Estimates only: a machine-learned model predicted what each named method would give, and no value below is a calculation or measurement. Some random noise has been added.

In the surrogate hybrid DFT (HSE06) description of a substitutional Ru dopant neighboring an interstitial Na atom in silicon-I, the binding energy (positive if they attract) (between neutral defects) is about 1.44 eV.
Within surrogate hybrid DFT (HSE06), the binding energy (positive if they attract) (between neutral defects) for a Sc_Ge-B_Si pair in zinc-blende Si0.5Ge0.5 (F-43m, #216, long-range-ordered alloy) comes to 1.1 eV.
For a system consisting of Ti(0001)/WC-ended W2C(110) (ζ-Fe2N type) with a sheet density of 6.3e14 zirconium atoms per cm² between film and substrate (remark: this method has passed no lab check, and failed one on pairs that react), the surrogate r2SCAN+rVV10 work of separation after relaxation is 3.9 J m-2.
The surrogate hybrid DFT (HSE06) pairing energy (neutral defects, isolated defects minus complex) for a nearest-neighbor H_i–N_Ge pair in diamond-cubic germanium (#227) is 2.0 eV.
The surrogate DFT (r2SCAN) value of the work of separation (relaxed separated slabs minus the joined interface, per unit area, with the impurity on its preferred side) for the Fe(110)/MgSiN2(100) (β-NaFeO2 type) interface with 4.7e14 carbon atoms per square centimetre (remark: not checked against measurements) is 2.2 J m-2.
This section concerns a complex of the chlorine interstitial and the palladium interstitial (Cl_i–Pd_i) in cuprite Cu2O, whose binding energy (positive if they attract) (between neutral defects) in surrogate hybrid DFT (HSE06) is 1.86 eV.
Result for the complex formed when an interstitial boron atom joins a monovacancy with three As substituted in its first shell in diamond-cubic Ge (Fd-3m), surrogate hybrid DFT (HSE06) level, incremental binding energy (separate cluster and interstitial minus the combined complex, all neutral): about 3.5 eV.
